Estimates, from a fitted model

ML-estimated work function [eV]
Mn$_{0.97}$Rh$_{0.03}$: 4.23
CuCo$_6$Y$_2$: 3.66
CdSiS$_3$: 5.43
F: 6.54
Mn$_2$N (dimanganese nitride): 3.86
La$_{0.52}$Sr$_{0.48}$B$_6$: 2.63
Ni$_{0.2}$Ti$_{0.8}$C$_{0.96}$: 4.32
Nb$_{3.63}$Si$_{0.37}$: 4.24